YbBa2 (space group P63/mmc) / ML-r²SCAN / electrical resistivity at 300 K 58 μΩ cm
MgNi3 (space group I4/mmm, tetragonal) / ML-r²SCAN / electrical resistivity at 300 K 10.5 μΩ cm